Machine-learning estimates, not calculations

[ML-r2SCAN+rVV10] LuPO4(110) [I41/amd] on top of AlN(10-10) [P63mc]: work of separation W_sep = 1.27 J/m²
[ML-r2SCAN+rVV10] LuMg(100) [Pm-3m] on top of Ni3Sn4(100) [C2/m]: work of separation W_sep = 3.65 J/m²
[ML-r2SCAN+rVV10] Sr2B2O5(001) [P21/c] on top of ZnS(110) [F-43m]: work of separation W_sep = 1.1 J/m²
[ML-r2SCAN+rVV10] P42/mnm TiO2(110) on R-3m KSmS2(10-14): work of separation W_sep = 0.7 J/m²
[ML-r2SCAN+rVV10] Pt(111) [Fm-3m] on top of Ir3Si(110) [I4/mcm]: work of separation W_sep = 4.43 J/m²
[ML-r2SCAN+rVV10] LuNbO4(010) [C2/c] on top of Ba2OTe(001) [P4/nmm]: work of separation W_sep = 0.69 J/m²
[ML-r2SCAN+rVV10] Co(10-11) [P63/mmc] on top of ZrRu(111) [Pm-3m]: work of separation W_sep = 4 J/m²
[ML-r2SCAN+rVV10] Im-3m Nb(100) on P63/mmc WSe2(0001) (remark: this method failed a lab check: work of separation): work of separation W_sep = 1.34 J/m²